Neural-network predictions.

ML-r²SCAN+rVV10 predicts that melt-quenched amorphous 40HfO2-27.4WO3-27.4TeO2-5.3La2O3 (mol%) (remark: a learned potential made the glass) has a material density of 6.78 g/cm3.